Q: What does ML-r2SCAN with HSE06 band edges give for the interface between Ti3Pt5 and AlN (10-10) (remark: this method failed a lab check)?
A: The electron barrier is 2.8 eV.